Machine-learning estimates for possibly hypothetical materials:

Calculations on SrCa2O3 (I4/mmm) with ML-HSE06 yield an estimated band gap of 5.0 eV. With ML-r2SCAN+rVV10, we obtain for the point defect V_Te× in CaCd4Te4S (P21/c) (Te-rich) a defect formation energy of 2.5 eV.